Throughout this document, values are a machine-learned model's estimates of what the named functional would produce, not calculations or measurements. Some random noise has been added.

The estimated r2SCAN+rVV10 work of adhesion (energy per area to part the interface into relaxed surfaces, leaving the impurity where the energy is lower) for 4H-type SiC(11-20) covered first with Mn at 1/4 monolayer coverage and then with Ga(010) (remark: this method failed its lab check) is about 2.4 J/m2.
The estimated HSE06 prediction for the pair binding energy (neutral charge states, negative if unbound) of the nearest-neighbour configuration of a single F atom replacing P and the S-on-P substitution in InP is 1.0 eV.
With estimated r2SCAN, the work of separation after relaxation for the Pt(001)/Hf-ended SrHfO3(010) (orthorhombic perovskite structure) junction incorporating 1.1e15 C atoms per square centimetre (remark: not checked against measurements) is 1.07 J/m².
Next is the defect in silicon made by adding the Mo_i defect to a complex of one vacancy and four Ge on adjoining lattice sites, where estimated HSE06 puts the interstitial binding energy (relative to the existing neutral cluster and a distant neutral interstitial, positive if bound) at about 2.2 eV.
